Estimates, from a fitted model

compound | ML-estimated average volume per atom [Å³ per atom]
InLiTe2O6 | 14.17
Ni2S2Sb | 16.74
RbCu2B3H2C3S [No. 14] | 13.20
Ba3B2O6 | 15.79
CsNa2Si12B3O30 [P6/mcc] | 13.01
O11H4F3NS | 11.95
Fe3Ba2Ge | 24.0
Ti0.95Mo0.05C | 10.53
ZnSiTeO6 | 10.47
O4Ru | 15.60
Pb2Cu2Ti2Nd2O11 | 12.58
Cs2Ge3Se3O16 | 15.63
AuMgSb | 21.5
Ba2SnSe2S2 | 30.6
AlCa2Si2 | 23.0
Cs3BiAs1.2P2.8PbO14 | 17.57
Zn4Al2Se3S4 | 21.5
lead orthogermanate | 17.07
FeTaF6 | 15.32
Y2K3B3O9 | 13.66
MgTi2 | 18.93
Co4Cu3TmO12 | 9.20
Nb6Tl2VO18 | 14.02
Cu2AsH7PbSe9 | 19.00
MgCuSi2O6 | 10.52
DyIn3Nd4Te12 | 31.4
Al4Ti2Y | 17.97
FeGdC2 | 12.57
Na7H3BrNO3F | 15.12
H8Pb2S3N2O12 | 10.90
Fe3C0.95N0.05 | 9.74
Ti3La | 21.8